These calculated values have been blurred a little, so none is exact

A Cl dopant on a C site complexed with a vanadium dopant on a Si site in 4H-SiC (P6_3mc, No. 186) was studied in approximate HSE06, where its transition level above valence band (0/-1) equals 2.71 eV. Within approximate HSE06, a complex of the Al vacancy and a H atom at an interstitial site in 2H-AlN is found to have a +1/0 ionization level above the VBM of 1 eV. Within approximate HSE06, Si on the Al site next to a vacant Al site in alpha-Al2O3 (remark: Si_Al–v_Al(+2) can rearrange into a lower defect; the host may rearrange around Si_Al–v_Al(+2); Si_Al–v_Al can rearrange into a lower defect) is found to have a transition level above valence band (+2/+1) of 0.85 eV. Within approximate HSE06, substitutional niobium on the hafnium sublattice beside barium at a hafnium site in monoclinic HfO2 (P21/c) (remark: the host may rearrange around Ba_Hf–Nb_Hf(+2); a lower state of Ba_Hf–Nb_Hf(+2) may be missing; the host may rearrange around Ba_Hf–Nb_Hf(+1)) is found to have a ε(+2/+1) above the valence band maximum of 0.58 eV. Within approximate HSE06, Cd on Ga's site in wurtzite GaN is found to have a 0/-1 thermodynamic level (from VBM) of -0.36 eV. The C-on-Si substitution directly beside the C-on-Si substitution in beta-Si3N4 was studied in approximate HSE06 (remark: C_Si–C_Si(-4) may not be converged), where its -2/-4 level, VBM-referenced equals 4.47 eV. O at an interstitial site directly beside a single O interstitial in monoclinic ZrO2 (P21/c) was studied in approximate HSE06 (remark: O_i–O_i(0) is lower with its parts further apart), where its thermodynamic +1/0 level above the valence band equals 0.9 eV.